# A fitted model's guesses for real and hypothetical materials (not calculations)

[ML-r2SCAN] monoclinic FrBi(CO3)2 in C2/c, No. 15: formation enthalpy = -1.58 eV/atom
[ML-r2SCAN] Ba2Ni2Zn in Immm, (103) surface: E_vac − E_F = 2.36 eV